TiAl4ReIr8 (P21/m), Al migration by the vacancy mechanism, path: the easiest by ML-r2SCAN on a learned potential's paths => E_m 1.92 eV
InCd2SbTe2 (No. 31) by ML-HSE06+D3 => estimated band gap E_g 1.03 eV
ordered W0.5Mo0.5Se2 (No. 187), F-on-Se substitution, under the most favorable growth conditions for the defect by ML-r2SCAN+rVV10 with HSE06 band edges (remark: further charges may be stable) => formation energy for E_F in the middle of the band gap 1.63 eV
TeMo2C2 (012) (No. 70) by ML-r2SCAN meta-GGA => work function φ 4.57 eV
Th2AcGeN5 (No. 140) by ML-r2SCAN meta-GGA => G-modulus 85 GPa
RbZnSbSe3O9 (Cc) by ML-r2SCAN meta-GGA => conduction-band effective mass 1.98 m_0
Sn4BiTa2 (No. 166) by ML-r2SCAN meta-GGA => estimated band gap E_g 0.00 eV
Tb3ScZnS7 (P21/c), at 300 K by ML-r2SCAN meta-GGA => κ_lat without phonon-isotope scattering 1.35 W/(m K)
a-Ta0.8Ti0.2O2.4/monolayer molybdenum ditelluride heterojunction by ML-r2SCAN with hybrid band edges (remark: a learned potential made the glass; this method failed a lab check) => conduction band offset (CBO, Ta0.8Ti0.2O2.4 relative to MoTe2) 0.32 eV
Cu2HgSiSe4 (Pmn21), B on Si's site by ML-r2SCAN with HSE06 band edges (remark: further charges may be stable) => transition level ε(+/0) measured from the VBM 0.09 eV
Al2Mg3CaSr2S9 (No. 8), antisite S on the Al sublattice by ML-HSE06 hybrid DFT (remark: further charges may be stable) => transition level ε(0/-) measured from the VBM 1.32 eV
Ag2BeGeS4 (I-4), Be vacancy by ML-HSE06 hybrid DFT (remark: further charges may be stable) => transition level ε(0/-) measured from the VBM 0.65 eV